Surrogate-model predictions

formula, symmetry, system, method, result
rhombohedral LaAlO3, R-3c, Ni on Al's site next to Y on Al's site, ML-DFT-HSE06, E_b (> 0 is attractive) for Ni_Al′ + Y_Al^{×} ⇌ (Ni_Al-Y_Al)′ 0.06 eV
cubic boron arsenide, No. 216, pair made of a Nb substitutional on B and a Si substitutional on B (NbB–SiB), ML-DFT-HSE06, E_b (> 0 is attractive) for Fermi level at the valence band maximum -0.77 eV